{"compound": "InGaAs (In content 43.75%)/In₀.₂₅Ga₀.₇₅As₀.₀₆₂₅P₀.₉₃₇₅ interface on GaAs(110)", "method": "ML-HSE06 with spin–orbit coupling", "remark": "this method failed a lab check", "valence band lineup (first layer measured from the second layer) [eV]": 0.58}